A fitted model's guesses for known or invented materials (not first-principles results).

Q: What does ML-r²SCAN with HSE06 band edges give for Ta2Ni on Ge(110) (remark: this method failed a lab check)?
A: The electron barrier is 0.56 eV.

Q: What does ML-r²SCAN with HSE06 band edges give for the interface between Ti3AlC2 and SiGe(100) (remark: this method failed a lab check)?
A: The electron barrier is 0.55 eV.

Task: estimate the ML-r²SCAN with HSE06 band edges result for the interface between Sc5Si3 and 6H-SiC(000-1) (remark: this method failed a lab check).
Answer: electron barrier 0.94 eV

Q: What does ML-r²SCAN with HSE06 band edges give for the interface between Ti5Si3 and AlGaN2(0001) (remark: this method failed a lab check)?
A: The electron barrier is 0.66 eV.

Q: What does ML-r²SCAN with HSE06 band edges give for the interface between Zr3In and diamond(110) (remark: this method failed a lab check)?
A: The electron barrier is 4.36 eV.

Q: What does ML-r²SCAN with HSE06 band edges give for Ti2AlN on β-Ga2O3(001) (remark: this method failed a lab check)?
A: The electron barrier is -0.21 eV.

Q: What does ML-r²SCAN with HSE06 band edges give for the interface between NbRh3 and ZnTe(001) (remark: this method failed a lab check)?
A: The electron barrier is 1.44 eV.

Task: estimate the ML-r²SCAN with HSE06 band edges result for the interface between LuSi and AlGaAs2(001) (remark: this method failed a lab check).
Answer: electron barrier 0.65 eV

Task: estimate the ML-r²SCAN with HSE06 band edges result for the interface between Hf5Ge3 and ZnTe(001) (remark: this method failed a lab check).
Answer: electron barrier 1.23 eV

Task: estimate the ML-r²SCAN with HSE06 band edges result for the interface between VN and Ge(111) (remark: this method failed a lab check).
Answer: electron barrier 0.72 eV

Task: estimate the ML-r²SCAN with HSE06 band edges result for Hf3Rh5 on AlGaSb2(001) (remark: this method failed a lab check).
Answer: electron barrier 0.51 eV

Q: What does ML-r²SCAN with HSE06 band edges give for the interface between OsO2 and BAs(001) (remark: this method failed a lab check)?
A: The electron barrier is 1.36 eV.

Q: What does ML-r²SCAN with HSE06 band edges give for the interface between TaMoN and AlGaN2(0001) (remark: this method failed a lab check)?
A: The electron barrier is 1.39 eV.

Q: What does ML-r²SCAN with HSE06 band edges give for the interface between LaZn4 and Si(111) (remark: this method failed a lab check)?
A: The electron barrier is 0.41 eV.

Q: What does ML-r²SCAN with HSE06 band edges give for the interface between ZrRu2 and Ge(110) (remark: this method failed a lab check)?
A: The electron barrier is 0.48 eV.

Q: What does ML-r²SCAN with HSE06 band edges give for HfCo on c-BN(001) (remark: this method failed a lab check)?
A: The electron barrier is 3.24 eV.